# Neural-network predictions for real and hypothetical materials (not simulated directly)

Q: What does ML-r2SCAN with spin–orbit coupling give for BaSrCa2F8 (I-4)?
A: The r2SCAN band gap with spin-orbit coupling is 7.6 eV.

Q: What does ML-r2SCAN with spin–orbit coupling give for orthorhombic AuNdBaTeS2 (Cmcm) (remark: 4f levels left out)?
A: The r2SCAN band gap with spin-orbit coupling is 1.1 eV.